These notes report only estimates from a machine-learned model of what the named methods would give, not calculations or measurements. Some random noise has been added.

For a system consisting of the Sr_Cd–Vac_Cd center in zinc-blende CdTe (F-43m), the ML-predicted hybrid DFT (HSE06) pairing energy (energy released on pairing) for neutral pair from neutral constituents is 0.03 eV.
Entry for CuAu(101) on B-terminated NbB2(0001) with O impurities at 4.0e14 cm⁻² where the two meet (remark: this method has passed no lab check, and failed one on pairs that react): ML-predicted r2SCAN+rVV10 relaxed work of adhesion = about 1.2 J/m2.
In ML-predicted DFT (r2SCAN), the dopant segregation energy associated with a single Zn atom replacing Si placed at the WGe2 (MoSi2 type)-on-Si(111) interface (remark: an idealized interface) is -1.8 eV.
ML-predicted hybrid DFT (HSE06) | the complex formed by a B interstitial defect and B replacing In in CuAu-I ordered In₀.₅Ga₀.₅As (P4̄m2, no. 115, alloy with ordered site occupancy) | binding energy for neutral pair from neutral constituents (energy cost of separating the pair) | 2.27 eV
Checked the ML-predicted r2SCAN+rVV10 work of adhesion (energy per area to part the interface into relaxed surfaces, leaving the impurity where the energy is lower) for Cr(110) deposited over 1.3e15 H atoms per square centimetre on Pb-terminated PbTiO3(100) (remark: this method failed a lab check: a work of adhesion's change between two substrates) and got 0.66 J/m2.
